ML estimates for known or invented materials (not first-principles results).

When tetragonal MgZrNi2Bi2 [I-42d] is calculated with ML-r2SCAN, the α_e is 26.1 Å³ per formula unit.

We ran ML-r²SCAN+U on KLaFe2O6 [R32] and found that its CIELAB lightness L* is 50.1.